Surrogate-model predictions

* wurtzite GaN, interstitial C next to interstitial C: surrogate HSE06 (remark: shallow levels aren't counted) +2/+1 level below the conduction band minimum 1.9 eV
* 4H-SiC, F substituting for C beside a F_C substitution: estimated HSE06 binding energy of the neutral pair 2.36 eV
* zinc-blende BAs, 0 state of Cd_int: ML-estimated r2SCAN migration energy 1.27 eV
* alpha-Al2O3, B_Al-P_Al complex: ML-estimated HSE06 binding energy with pair and constituents neutral 1.06 eV
* ZnTe in F-43m, Mn_i in charge state 0, zinc-blende: estimated r2SCAN migration enthalpy 0.44 eV
* Hf0.5Zr0.5O2 in hafnia's polar orthorhombic form, with Hf and Zr in alternate (001) planes, vacant Hf site beside La substituting for Hf: estimated HSE06 pair binding energy at total charge +1 1.4 eV
* ZrSiO4 in I41/amd, Cu atom at an interstitial site beside a Ti atom occupying a Si site: estimated HSE06 binding energy (attraction positive) for Ti_Si(0) + Cu_i(+1) → Ti_Si–Cu_i(+1) 0.35 eV
* monoclinic HfO2, Ta on the Hf sublattice as a nearest neighbour of one Li atom in an interstitial position: estimated HSE06 (remark: shallow levels aren't counted) ε(0/-1) referenced to the valence band edge 5.58 eV
* diamond cubic Si in Fd-3m, interstitial Na next to interstitial vanadium (V, which isn't a vacancy): ML-estimated HSE binding energy for (Na_i-vanadium_i)[2+] from Na_i[+] + vanadium_i[+] (energy cost of separating the pair) -0.06 eV
* bulk hexagonal BN, nearest-neighbor pair of a V_N vacancy and a Se_N substitution: ML-HSE06 binding energy (positive if they attract) (between neutral defects) 3.17 eV
* A-type La2O3, substitutional B on the La sublattice next to S in place of one O atom: ML-HSE06 binding energy for B_La(-2) + S_O(0) → B_La–S_O(-2) 1.49 eV
* CaF2 in Fm-3m, vacancy-assisted B on Ca sites (with V_Ca) in charge state -1, fluorite-type: ML-estimated r2SCAN kinetic barrier to long-range diffusion 1.5 eV